Estimated by a model fitted to DFT

At the ML-r2SCAN+rVV10 level, CaTe(100) covered by rhombohedral CuAlO2(11-20) shows a work of separation of 1.08 J/m².
According to ML-r2SCAN+rVV10, Pd2Si(10-10) covered by V(110) has a work of separation of 4.42 J/m².
At the ML-r2SCAN+rVV10 level, BaI2(001) covered by Pt2B(0001) (remark: this method failed a lab check: work of separation) shows a work of separation of 0.99 J/m².
According to ML-r2SCAN+rVV10, AlGaN2(010) [wurtzite (10-10)] covered by CoPt(001) (remark: this method failed a lab check: work of separation) has a work of separation of 2.75 J/m².
According to ML-r2SCAN+rVV10, a Sr(111)/HfSi2(101) (C49 structure) stack (remark: this method has passed no lab check, and failed one on pairs that react) has a work of separation of 1.83 J/m².
According to ML-r2SCAN+rVV10, Pm-3n Nb3Sn(110) on Fm-3m Yb(110) has a work of separation of 2.41 J/m².
According to ML-r2SCAN+rVV10, CoGa(110) covered by Ca(110) has a work of separation of 2.01 J/m².
According to ML-r2SCAN+rVV10, BeF2(10-10) covered by Hf2S(0001) (remark: this method failed a lab check: work of separation) has a work of separation of 1.3 J/m².
According to ML-r2SCAN+rVV10, CuInS2(110) covered by Sr2Nb2O7(010) has a work of separation of 0.84 J/m².
According to ML-r2SCAN+rVV10, F-43m AlAs(100) on I-4 ZnIn2Se4(100) has a work of separation of 2.45 J/m².
At the ML-r2SCAN+rVV10 level, Ta5Si3(110) covered by Ta2C(01-11) shows a work of separation of 4.15 J/m².
According to ML-r2SCAN+rVV10, a Pb(111)/ReO3(110) (rhenium trioxide structure) stack (remark: this method has passed no lab check, and failed one on pairs that react) has a work of separation of 0.52 J/m².
According to ML-r2SCAN+rVV10, ScAl3C3(0001) covered by Lu(0001) (remark: this method failed a lab check: work of separation) has a work of separation of 2.79 J/m².
At the ML-r2SCAN+rVV10 level, NiB(010) covered by ScTe(10-11) shows a work of separation of 2.3 J/m².
At the ML-r2SCAN+rVV10 level, PtIn2(111) covered by hexagonal Co(0001) shows a work of separation of 2.09 J/m².
According to ML-r2SCAN+rVV10, orthorhombic CaSnO3(100) covered by YPt2(110) (remark: this method failed a lab check: work of separation) has a work of separation of 2.61 J/m².
According to ML-r2SCAN+rVV10, Ag(100) covered by TiSi2(111) (Fddd) has a work of separation of 1.84 J/m².
At the ML-r2SCAN+rVV10 level, Fm-3m ZrB12(111) on P63/mmc WSe2(0001) (remark: this method failed a lab check: work of separation) shows a work of separation of 0.41 J/m².
At the ML-r2SCAN+rVV10 level, P4/nmm BiOF(001) on P4/nmm LaOCl(001) shows a work of separation of 0.32 J/m².
At the ML-r2SCAN+rVV10 level, t-HfO2(101) covered by Xe(110) shows a work of separation of 0.2 J/m².
At the ML-r2SCAN+rVV10 level, V3Sb(100) covered by YCo5(10-10) shows a work of separation of 4.54 J/m².
According to ML-r2SCAN+rVV10, TaNi2(001) covered by Nb4N5(100) has a work of separation of 3.15 J/m².
According to ML-r2SCAN+rVV10, KDyS2(0001) covered by RuAl(111) (remark: this method failed a lab check: work of separation) has a work of separation of 0.92 J/m².
At the ML-r2SCAN+rVV10 level, PdSe2(001) covered by NiSb(10-11) (remark: this method failed a lab check: work of separation) shows a work of separation of 1.22 J/m².
According to ML-r2SCAN+rVV10, Fe3Al2Si4(010) covered by YNi2(110) has a work of separation of 4.09 J/m².
According to ML-r2SCAN+rVV10, P63/mmc WS2(0001) on Pnna SnWO4(010) has a work of separation of 0.19 J/m².
According to ML-r2SCAN+rVV10, V3Sn(100) covered by Ti(0001) has a work of separation of 4.3 J/m².
At the ML-r2SCAN+rVV10 level, P63/mmc SrIn2P2(10-10) on Pnma SnSe(100) shows a work of separation of 0.43 J/m².
At the ML-r2SCAN+rVV10 level, Ba5Ta4O15(0001) covered by LaH2(111) (remark: this method failed a lab check: work of separation) shows a work of separation of 0.67 J/m².
At the ML-r2SCAN+rVV10 level, I4/mcm Mo5Si3(100) on I4/mmm Sr4As2O(001) (remark: this method failed a lab check: work of separation) shows a work of separation of 1.64 J/m².
According to ML-r2SCAN+rVV10, CsPbF3(110) covered by VP(10-10) (remark: this method failed a lab check: work of separation) has a work of separation of 0.62 J/m².
At the ML-r2SCAN+rVV10 level, Cu2CdGeS4(010) covered by Pt(111) (remark: this method failed a lab check: work of separation) shows a work of separation of 1.55 J/m².